Properties predicted by machine learning for real and hypothetical materials:

At the ML-r2SCAN+rVV10 level, RbTaOCl4 [#11] (evaluated at temperature T = 300 K) shows a median τ_ph (heat carriers) of 2.19 ps.